Estimates for ideal, clean interfaces

Within ML-estimated r2SCAN+rVV10, the hexagonal WC(101̄0)/orthorhombic V₂B₃(111) interface is found to have a work per unit area to separate the interface into two free surfaces of 4.2 J m-2.
the hexagonal NbAu₂(112̄0)/CsCl-type PrCd(110) interface was studied in ML-estimated r2SCAN+rVV10, where its work per unit area to separate the interface into two free surfaces equals 2.9 J m-2.
the rhombohedral NiS(022̄1)/chalcopyrite CuBS₂(110) interface was studied in ML-estimated r2SCAN+rVV10 (remark: this method failed a lab check: work of separation), where its work per unit area to separate the interface into two free surfaces equals 1 J m-2.
the cubic LaCd(100)/cubic Si(111) interface was studied in ML-estimated r2SCAN+rVV10 (remark: this method failed a lab check: work of separation), where its work per unit area to separate the interface into two free surfaces equals 3.1 J m-2.
Fm-3m Pb(111) on C2/m BaBiO3(010) was studied in ML-estimated r2SCAN+rVV10 (remark: this method failed a lab check: work of separation), where its work per unit area to separate the interface into two free surfaces equals 1.1 J m-2.
the bcc Nb(110)/orthorhombic CaZrO₃(001) interface was studied in ML-estimated r2SCAN+rVV10 (remark: this method failed a lab check: work of separation), where its work per unit area to separate the interface into two free surfaces equals 2.1 J m-2.
Within ML-estimated r2SCAN+rVV10, the cubic LaPb₃(110)/SiO₂(100) (P4₁2₁2) interface (remark: this method failed a lab check: work of separation) is found to have a work per unit area to separate the interface into two free surfaces of 2.5 J m-2.
the orthorhombic Y₃Ge₄(001)/orthorhombic ZrTe₅(021) interface was studied in ML-estimated r2SCAN+rVV10, where its work per unit area to separate the interface into two free surfaces equals 1.4 J m-2.
Pna21 CdP2(110) on R-3c NdAlO3(10-14) was studied in ML-estimated r2SCAN+rVV10, where its work per unit area to separate the interface into two free surfaces equals 0.6 J m-2.
the tetragonal Hf₂Si(101)/L10 NbIr(110) interface was studied in ML-estimated r2SCAN+rVV10, where its work per unit area to separate the interface into two free surfaces equals 4.4 J m-2.
the fcc Cu(100)/monoclinic Nb₂Se₃(101̄) interface was studied in ML-estimated r2SCAN+rVV10, where its work per unit area to separate the interface into two free surfaces equals 1.4 J m-2.
the hexagonal Hf(101̄1)/hexagonal Pd₂Si(112̄1) interface was studied in ML-estimated r2SCAN+rVV10, where its work per unit area to separate the interface into two free surfaces equals 4 J m-2.
the rhombohedral MoB₂(101̄4)/orthorhombic Ba₃P₄(010) interface was studied in ML-estimated r2SCAN+rVV10 (remark: this method failed a lab check: work of separation), where its work per unit area to separate the interface into two free surfaces equals 1.7 J m-2.
Within ML-estimated r2SCAN+rVV10, the fluorite-type DyH₂(110)/bcc Cr(111) interface is found to have a work per unit area to separate the interface into two free surfaces of 2.2 J m-2.
the tetragonal Zr₅Te₄(100)/L12 VRh₃(110) interface was studied in ML-estimated r2SCAN+rVV10, where its work per unit area to separate the interface into two free surfaces equals 3 J m-2.
the hexagonal V₂AlC(0001)/B2 HoRh(111) interface was studied in ML-estimated r2SCAN+rVV10, where its work per unit area to separate the interface into two free surfaces equals 4 J m-2.
the B2 ErMg(111)/L12 NbIr₃(111) interface was studied in ML-estimated r2SCAN+rVV10, where its work per unit area to separate the interface into two free surfaces equals 4 J m-2.
the hexagonal Zr(101̄0)/tetragonal ZrO₂(001) interface was studied in ML-estimated r2SCAN+rVV10 (remark: this method failed a lab check: work of separation), where its work per unit area to separate the interface into two free surfaces equals 2.5 J m-2.
Within ML-estimated r2SCAN+rVV10, the orthorhombic Ir₃Si₄(100)/rock-salt KF(100) interface (remark: this method failed a lab check: work of separation) is found to have a work per unit area to separate the interface into two free surfaces of 0.6 J m-2.
the fcc Cu(110)/oP₁₀-CrB₄(100) interface was studied in ML-estimated r2SCAN+rVV10, where its work per unit area to separate the interface into two free surfaces equals 3.7 J m-2.
Within ML-estimated r2SCAN+rVV10, the cubic CdTe(110)/cubic ZnS(110) interface is found to have a work per unit area to separate the interface into two free surfaces of 0.3 J m-2.
the antifluorite Ir₂P(111)/monoclinic PbTi₃O₇(001) interface was studied in ML-estimated r2SCAN+rVV10 (remark: this method failed a lab check: work of separation), where its work per unit area to separate the interface into two free surfaces equals 1.3 J m-2.
Within ML-estimated r2SCAN+rVV10, the hexagonal Sr(0001)/cubic MgPd(111) interface is found to have a work per unit area to separate the interface into two free surfaces of 2.4 J m-2.
Within ML-estimated r2SCAN+rVV10, the L12 NbRh₃(111)/tetragonal TiAl₃(101) interface is found to have a work per unit area to separate the interface into two free surfaces of 4.5 J m-2.